# Output of a DFT surrogate (not calculations)

Crystal	Symmetry	Method	Result
monoclinic KMg<sub>4</sub>In<sub>2</sub>	P2	ML-r2SCAN	g(E<sub>F</sub>) 0.335 per eV per atom
tetragonal Rb<sub>2</sub>(N<sub>3</sub>)Cl	P4/mbm	ML-r2SCAN+SOC	band gap E<sub>g</sub> including spin-orbit coupling (r2SCAN) 4.57 eV